Estimates from a network trained on simulations for real and hypothetical materials

Compound & Space group & Functional & Mean sound speed [km/s] \\
\hline
Mg2Ge3O8 & C2/m & ML-DFT (r2SCAN) & 4.33 \\